Surrogate-model predictions for known or invented materials (not first-principles results):

We ran ML-r2SCAN+rVV10 on a-Si0.85La0.15O1.925 (remark: a learned potential made the glass) and found that its mass density is 2.9 g/cm^3.
When amorphous Al72Zr13Ti11Hf4 oxide is calculated with ML-r2SCAN+rVV10 (remark: a learned potential made the glass), the mass density is 4.0 g/cm^3.
We ran ML-r2SCAN+rVV10 on a-Al0.81Ti0.1Zr0.09O1.595 (remark: a learned potential made the glass) and found that its mass density is 3.5 g/cm^3.
We ran ML-r2SCAN+rVV10 on a-GeO2-ZrO2-Bi2O3 (25.3 mol% ZrO2 and 5.3 mol% Bi2O3, balance GeO2) (remark: a learned potential made the glass) and found that its mass density is 4.7 g/cm^3.
When amorphous Al54Si28Ba18 oxide is calculated with ML-r2SCAN+rVV10 (remark: a learned potential made the glass), the mass density is 3.3 g/cm^3.
When amorphous Lu65Zr35 oxide is calculated with ML-r2SCAN+rVV10 (remark: a learned potential made the glass), the mass density is 7.9 g/cm^3.
When a-In2O3-SiO2-ZnO (36.5 mol% SiO2 and 17.5 mol% ZnO, balance In2O3) is calculated with ML-r2SCAN+rVV10 (remark: a learned potential made the glass), the mass density is 5.6 g/cm^3.
When a-Hf0.74Si0.26OxNy (N/(N+O) = 0.27) is calculated with ML-r2SCAN+rVV10 (remark: a learned potential made the glass), the mass density is 8.0 g/cm^3.
When a-Nb19Sb12Se69 is calculated with ML-r2SCAN+rVV10 (remark: a learned potential made the glass), the mass density is 4.9 g/cm^3.
When a-SiO2-CaO-La2O3 (29.2 mol% CaO and 4.2 mol% La2O3, balance SiO2) is calculated with ML-r2SCAN+rVV10 (remark: a learned potential made the glass), the mass density is 3.0 g/cm^3.
We ran ML-r2SCAN+rVV10 on a-Pb0.35B0.32Si0.26La0.07OxNy (N/(N+O) = 0.47) (remark: a learned potential made the glass) and found that its mass density is 5.4 g/cm^3.
When a-Al0.82Si0.18OxNy (N/(N+O) = 0.2) is calculated with ML-r2SCAN+rVV10 (remark: a learned potential made the glass), the mass density is 3.1 g/cm^3.